Surrogate-model predictions

At the ML-HSE06 level, the Na–vacancy pair moving on the Si sublattice in SiC (F-43m, cubic) (3C, 1+ charge state) shows a migration barrier of 5.97 eV.